Q: What does ML-r²SCAN+rVV10 give for PbAs4Se7 (P-3m1, #164)?
A: The effective mass of a hole (m*_h) is 0.40 m0.

Q: What does ML-DFT-r2SCAN give for PaYCa2N4 (P2/m, #10)?
A: The effective mass of a hole (m*_h) is 0.96 m0.